Predictions of a model fitted to DFT for possibly hypothetical materials.

melt-quenched amorphous aluminum-germanium-tellurium-selenium (18 at.% Al, 32 at.% Ge, 23 at.% Te and 27 at.% Se) | ML-r²SCAN with HSE06's shift (remark: a learned potential made the glass; this method failed a lab check) | estimated Tauc gap: 0.96 eV
amorphous Si75Fe17Ca8 oxide | ML-r²SCAN with HSE06's shift (remark: a learned potential made the glass; this method failed a lab check) | estimated Tauc gap: 4.96 eV
amorphous Zr61Si17Hf15Ti7 oxide | ML-r²SCAN with HSE06's shift (remark: a learned potential made the glass; this method failed a lab check) | estimated Tauc gap: 4.69 eV
melt-quenched amorphous Zr$_{19.5}$Ge$_{12.1}$Al$_2$O$_{66.3}$ | ML-r²SCAN with HSE06's shift (remark: a learned potential made the glass; this method failed a lab check) | estimated Tauc gap: 5.19 eV
melt-quenched amorphous Ta$_{17.6}$Hf$_{11.6}$Ge$_{1.2}$O$_{69.6}$ | ML-r²SCAN with HSE06's shift (remark: a learned potential made the glass; this method failed a lab check) | estimated Tauc gap: 4.80 eV
amorphous Ge56Si28Li16 oxide | ML-r²SCAN with HSE06's shift (remark: a learned potential made the glass; this method failed a lab check) | estimated Tauc gap: 4.89 eV
melt-quenched amorphous Ta$_{25.4}$Sr$_{5.6}$O$_{69}$ | ML-r²SCAN with HSE06's shift (remark: a learned potential made the glass; this method failed a lab check) | estimated Tauc gap: 4.73 eV
melt-quenched amorphous Hf$_{23.6}$Te$_{9.3}$Zr$_{3.9}$B$_{1.9}$O$_{30.6}$N$_{30.6}$ | ML-r²SCAN with HSE06's shift (remark: a learned potential made the glass; this method failed a lab check) | estimated Tauc gap: 2.89 eV
amorphous Ga11Zn10Te47S32 | ML-r²SCAN with HSE06's shift (remark: a learned potential made the glass; this method failed a lab check) | estimated Tauc gap: 0.71 eV
melt-quenched amorphous Mg$_{19}$Sn$_{12.4}$In$_{9.9}$O$_{58.7}$ | ML-r²SCAN with HSE06's shift (remark: a learned potential made the glass; this method failed a lab check) | estimated Tauc gap: 2.78 eV
melt-quenched amorphous germanium-tellurium-selenium (14 at.% Ge, 80 at.% Te and 6 at.% Se) | ML-r²SCAN with HSE06's shift (remark: a learned potential made the glass; this method failed a lab check) | estimated Tauc gap: 0.61 eV
melt-quenched amorphous Si$_{21.1}$Ga$_{14.7}$O$_{64.2}$ | ML-r²SCAN with HSE06's shift (remark: a learned potential made the glass; this method failed a lab check) | estimated Tauc gap: 4.75 eV
amorphous Ni85Al15 oxide | ML-r²SCAN with HSE06's shift (remark: a learned potential made the glass; this method failed a lab check) | estimated Tauc gap: 4.02 eV
melt-quenched amorphous In$_{21.1}$Sn$_{11.3}$Al$_{5.3}$O$_{62.3}$ | ML-r²SCAN with HSE06's shift (remark: a learned potential made the glass; this method failed a lab check) | estimated Tauc gap: 2.33 eV
amorphous Si71Ni29 oxynitride with 50% N | ML-r²SCAN with HSE06's shift (remark: a learned potential made the glass; this method failed a lab check) | estimated Tauc gap: 3.90 eV
melt-quenched amorphous Bi$_{34.8}$Si$_{4.3}$O$_{60.9}$ | ML-r²SCAN with HSE06's shift (remark: a learned potential made the glass; this method failed a lab check) | estimated Tauc gap: 3.19 eV